{"formula": "In0.1875Ga0.8125P/CdS0.875Se0.125 on InP(001)", "xc": "ML-HSE06 + SOC", "remark": "this method failed a lab check", "conduction-band offset (CdS0.875Se0.125 minus In0.1875Ga0.8125P) [eV]": -0.44}
{"formula": "ordered Mg0.5Zn0.5Sc4Au2", "sg": "R-3m", "xc": "ML-r²SCAN", "plasma energy [eV]": 2.15}
{"formula": "YSbO3", "sg": "Pnma", "xc": "ML-HSE06", "estimated bandgap energy [eV]": 3.45}
{"formula": "CaCuSi", "sg": "P63/mmc", "xc": "ML-r²SCAN", "electron-phonon resistivity at 300 K [μΩ-cm]": 20.0}
{"formula": "Ta3Mg2C", "sg": "P4_132", "case": "neutral missing Ta atom, Ta-rich", "xc": "ML-r²SCAN", "formation enthalpy [eV]": 3.71}
{"formula": "Ni3C", "sg": "P6322", "case": "(10-10) surface", "xc": "ML-r²SCAN", "E_surf [J m⁻²]": 2.17}
{"formula": "NaNb6AgO16", "sg": "R-3m", "xc": "ML-r²SCAN", "r2SCAN-calculated ε_inf": 5.88}
{"formula": "Sr2Nb3O9", "sg": "P-3m1", "xc": "ML-r²SCAN", "modulus of elasticity in shear [GPa]": 109}
{"formula": "amorphous Y52Ta29Mg19 oxide", "xc": "an ML model of a learned potential", "density [g cm⁻³]": 5.85}
{"formula": "Ta3Ti30V2N20", "sg": "R-3m", "xc": "ML-r²SCAN", "estimated bandgap energy [eV]": 0.00}
{"formula": "BaZrN2", "sg": "P4/nmm", "case": "(001) slab", "xc": "ML-RPBE", "RPBE adsorption energy of N [eV]": 0.82}
{"formula": "TiVO4", "sg": "C222", "case": "(111) slab", "xc": "ML-r2SCAN+rVV10", "valence band maximum below the vacuum level [eV]": 5.35}
{"formula": "TaRh2Cu", "sg": "Fm-3m", "xc": "ML-r²SCAN", "estimated bandgap energy [eV]": 0.00}
{"formula": "C10H20O2", "sg": "P21", "xc": "ML-HSE06, on the structure from r2SCAN+rVV10", "high-frequency dielectric constant ε∞": 2.32}
{"formula": "R-3c TeO3(12-32) on P42/mnm TiO2(110)", "xc": "ML-r2SCAN+rVV10 with HSE06 band edges", "valence-band offset (TeO3 minus TiO2) [eV]": -0.92}
{"formula": "Pna2_1 ZnCl2(100)/P-3m1 HfSe2(0001) junction", "xc": "ML-r2SCAN+rVV10", "remark": "this method failed a lab check", "work of separation [J m⁻²]": 0.27}